This document contains no calculations or measurements, only machine-learned estimates of what each named method would give. Some random noise has been added.

Going by ML-estimated DFT-HSE06, the overall binding energy for the vacancy-dopant cluster GaN2V in Si (remark: all defects neutral) should be 6.48 eV.
Next is an interface holding 9.8 atoms of Cl per square nanometre between TiAl(101) and orthorhombic perovskite-structured CaZrO$_{3}$(001) (remark: not checked against measurements), where ML-estimated DFT-r2SCAN puts the work of adhesion (energy per area to part the interface into relaxed surfaces, leaving the impurity where the energy is lower) at 0.0 J/m^2.
The impurity-modified work of separation obtained with ML-estimated DFT-r2SCAN for HfO$_{2}$(111) (baddeleyite type) coated with Ag(111), with 8.2 B atoms per square nanometre at the boundary (remark: not checked against measurements) is 0.78 J/m^2.
The entry for an overlayer of Rh(001) on δ-MoN-structured MoN(10$\bar{1}$1) with S at 1/2 monolayer coverage at the buried interface (remark: not checked against measurements) records the ML-estimated DFT-r2SCAN interfacial work of separation as about 1.2 J/m^2.
For interstitial vanadium at the interface of Cr$_{3}$Si on SiGe(110) (remark: an idealized interface), the dopant segregation energy (best interface site relative to the semiconductor interior, negative if the interface is preferred) expected from ML-estimated DFT-r2SCAN is -3.5 eV.
For the dopant segregation energy of Te occupying one Ge site placed at the Mo$_{3}$Si-on-Ge(111) interface (remark: an idealized interface), ML-estimated DFT-r2SCAN yields about -2.33 eV.
Here the binding energy (positive if they attract) (between neutral defects) for a pair made of F in an interstitial position and substitutional Mn (F$_{\mathrm{i}}$–Mn$_{\mathrm{Si}}$) in Si is given by ML-estimated DFT-HSE06 as 1.17 eV.
The relaxed work of separation (cost per unit area of detaching the film, with the impurity on the more favourable face) obtained with ML-estimated r2SCAN+rVV10 for NiAl(110) in contact with Ta-ended CuAl2-structured Ta$_{2}$B(001) across an interface containing a sheet density of 3.0e14 Cl atoms per cm² (remark: this method has passed no lab check, and failed one on pairs that react) is 1.48 J/m^2.
The ML-estimated DFT-r2SCAN work of separation for Ag(111) deposited over 3.0 atoms of Ti per square nanometre on rock salt-structured SrO(001) (remark: not checked against measurements) is 1.40 J/m^2.
The ML-estimated DFT-r2SCAN number for the relaxed separation work (lower of the values for leaving the impurity on the film or on the substrate) of an overlayer of Cu(111) on Sc-ended aluminium diboride-structured ScB$_{2}$(0001) with Al at an areal density of 13.0 nm^-2 at the buried interface (remark: not checked against measurements) is 2.8 J/m^2.
For the Zr_i-B_La associate in A-La2O3, we find the ML-estimated DFT-HSE06 Eb (energy cost of separating the pair) for neutral defects to be 3.24 eV.
Within the ML-estimated DFT-r2SCAN approximation, the segregation energy (final minus initial energy as the dopant leaves the semiconductor interior for the best interface site) for the TaS$_{2}$/Si(001) heterointerface hosting substitutional Mg on the Si site (remark: an idealized interface) takes the value about -3.3 eV.
Method: ML-estimated DFT-r2SCAN; property: dopant segregation energy (best interface site relative to the semiconductor interior, negative if the interface is preferred); structure: the Nb_i defect at the Ge(110) face beneath a layer of ErSi (remark: an idealized interface); value: -2.6 eV.
With exchange and correlation described by ML-estimated DFT-HSE06, the binding energy (positive if they attract) (between neutral defects) for the Te_As-La_B complex in cubic BAs is 0.97 eV.
If ML-estimated DFT-r2SCAN is used for S at an interstitial site at the boundary between Si(110) and a film of Y (remark: an idealized interface), the resulting dopant segregation energy (best interface site relative to the semiconductor interior, negative if the interface is preferred) is about -4.3 eV.
The ML-estimated DFT-r2SCAN functional places the work of separation after relaxation for a layer of Cu(001) on a substrate of ζ-Fe2N-structured V$_{2}$C(111) with 9.0e14 atoms/cm² of N sandwiched between them (remark: not checked against measurements) at about 0.9 J/m^2.
Applied to a dopant-vacancy complex of composition B4V in Si with interstitial S attached, ML-estimated DFT-HSE06 gives the trap binding energy (last interstitial only, all species neutral, positive if trapped) as 5.0 eV.
